crystal, symmetry, case, functional, remark, result
Cd2PrKTe2Se2(01-13) slab, P-3m1, -, ML-r²SCAN+rVV10, -, surface energy γ 0.5 J/m^2
glassy 35.9Y2O3–35Ga2O3–18.8SiO2–10.3TiO2 (mol%), -, -, ML-r2SCAN, a learned potential made the glass, formation energy E_f -3.1 eV/atom
Al2CaSr2P4, Cm, "vacancy on the aluminum sublattice, in the growth that favours it most", ML-r²SCAN+rVV10 with HSE06 band edges, further charges may be stable, formation energy ΔEf with the Fermi level at the center of the bandgap 1.7 eV
CuAu (101) on rock salt-type NaCl (001), -, -, ML-r²SCAN+rVV10 with HSE06 band edges, -, ΦBn 3.2 eV
wurtz-stannite copper zinc silicon sulfide, -, copper on the zinc site, ML-DD-RSH-CAM, further charges may be stable, acceptor level (0/-) above Ev 0.8 eV
O2HfCu6, P6/mmm, -, ML-r2SCAN, -, incompressibility 152 GPa
amorphous Ga11As7Te82, -, -, ML-r²SCAN+D3, a learned potential made the glass, predicted E_gap (excl. tail states) 0.9 eV
chromium silicon telluride, R-3, -, ML-r²SCAN+rVV10, without LO-TO splitting, highest-frequency Γ mode without LO–TO splitting 509 cm^-1
glassy Mg0.83Lu0.17O0.723N0.241, -, -, ML-r²SCAN+rVV10, a learned potential made the glass, modulus of elasticity 121 GPa
PuAgLiS3, P2_1/m, -, ML-r2SCAN, -, ion-clamped dielectric constant 9
monolayer ZrSe3 contacted by PdBi2, -, -, ML-r²SCAN+rVV10, -, energy per unit area to separate the interface into unrelaxed slabs 0.6 J/m^2
PtHf4N3, P63/mmc, -, ML-r2SCAN, -, electron-phonon resistivity at 300 K 51 uOhm cm
RhGe on CdS(10-10), -, -, ML-r2SCAN, -, interfacial energy per unit area (γ_int) 1.2 J/m^2
glassy 34.2Ga2O3–65.8BaO (mol%), -, -, ML-r2SCAN, a learned potential made the glass, static dielectric constant ε0 14
Bi5Ga2, C2/m, -, ML-HSE06, -, predicted band-gap energy 0.0 eV
beryllium in copper at 500 K, -, -, ML-r2SCAN, -, free energy of grain boundary segregation -0.4 eV
NiPdTaTe3, P21/m, -, ML-HSE06, -, predicted band-gap energy 0.0 eV
SrIn2Si3O10, P-1, V on In's site, ML-r²SCAN with HSE06 band edges, further charges may be stable, donor level (+/0) above Ev 2.6 eV
Cr2CoSr3O8, P-3m1, -, ML-HSE06, -, ion-clamped dielectric constant 4.2
ScAl10GaAg12, C2/m, (120) surface, ML-r2SCAN, -, workfunction 4.3 eV
AlCo2Sc4Ge, P4/mmm, -, ML-r2SCAN, -, shear elastic modulus 56 GPa
"Ga0.8125In0.1875As/In0.3125Al0.1875Ga0.5P interface, strained to GaAs (001)", -, -, ML-HSE06 with spin–orbit coupling, this method failed a lab check, ΔEc (In0.3125Al0.1875Ga0.5P relative to In0.1875Ga0.8125As) 0.4 eV
BeTe (001) with a La2Sn5 overlayer, -, -, ML-r2SCAN, -, interfacial energy per unit area (γ_int) -0.4 J/m^2
CH7N7O4, Pc, -, ML-r²SCAN+rVV10, -, hole effective mass 12 m0